Within ML-r2SCAN, La₄Ir₃Ge (space group Pmm2, no. 25) is found to have an elastic modulus c11 of 108 GPa. Within ML-r²SCAN+U+rVV10, AgCuPtO₄ (space group Imma, no. 74) is found to have an elastic modulus c11 of 207 GPa. Ni₂HfO₄ (space group Pnma, no. 62) was studied in ML-r2SCAN, where its elastic modulus c11 equals 284 GPa. Within ML-r²SCAN+U, Mn3AsO8 (space group Immm) is found to have an elastic modulus c11 of 451 GPa. Within ML-r²SCAN+U, Tb₂ScNi₃O₁₂ (space group I4₁/a, no. 88) is found to have an elastic modulus c11 of 290 GPa. Within ML-r2SCAN, NiPt₃Sn (space group Pnma, no. 62) is found to have an elastic modulus c11 of 290 GPa. Y₄Zr₅In (space group C2/m, no. 12) was studied in ML-r2SCAN, where its elastic modulus c11 equals 104 GPa. Within ML-r2SCAN, WAl₃ (space group Immm, no. 71) is found to have an elastic modulus c11 of 286 GPa. Ru2Ni4Ga2C (space group P4/mmm) was studied in ML-r2SCAN, where its elastic modulus c11 equals 370 GPa. La₂IrPdIn₄ (space group Amm2, no. 38) was studied in ML-r2SCAN, where its elastic modulus c11 equals 106 GPa. Within ML-r2SCAN, BaSrMgSn (space group F-43m) is found to have an elastic modulus c11 of 43 GPa. Within ML-r2SCAN, HgBeS₂ (space group I-42d, no. 122) is found to have an elastic modulus c11 of 113 GPa. Within ML-r²SCAN+U and HSE06, K₃Ba₂UO₆ (space group C2/m, no. 12) is found to have an elastic modulus c11 of 116 GPa. Within ML-r2SCAN, TiCrAs₂ (space group P-3m1, no. 164) is found to have an elastic modulus c11 of 176 GPa. NbCoNiIr (space group Pmmm, no. 47) was studied in ML-r2SCAN, where its elastic modulus c11 equals 379 GPa. Within ML-r²SCAN+rVV10, Ti₂Y₃P₂S₄ (space group R-3m, no. 166) is found to have an elastic modulus c11 of 158 GPa. La2PtAu (space group Amm2) was studied in ML-r2SCAN, where its elastic modulus c11 equals 99 GPa. Ca9ZnIn2 (space group P4/mmm) was studied in ML-r2SCAN, where its elastic modulus c11 equals 47 GPa. MnV₅GaFe₄ (space group P-4b2, no. 117) was studied in ML-r2SCAN, where its elastic modulus c11 equals 251 GPa. Na₁₀Ga₃Ge₂Pt₁₅ (space group P-3m1, no. 164) was studied in ML-r2SCAN, where its elastic modulus c11 equals 169 GPa. Within ML-r2SCAN, CsAl3V4WO18 (space group I-4m2) is found to have an elastic modulus c11 of 159 GPa. Sr2HfScZnPd5 (space group Pm) was studied in ML-r2SCAN, where its elastic modulus c11 equals 114 GPa. InHf₄Se₈ (space group R-3m, no. 166) was studied in ML-r²SCAN+rVV10, where its elastic modulus c11 equals 102 GPa. Within ML-r2SCAN, TaIn₄Si₅Ni₂Rh₅ (space group P1, no. 1) is found to have an elastic modulus c11 of 239 GPa.